ML-r2SCAN with HSE06 band edges predicts that a Zr2Ga contact to AlGaAs2(001) (remark: this method failed a lab check) has an electron barrier of 0.8 eV.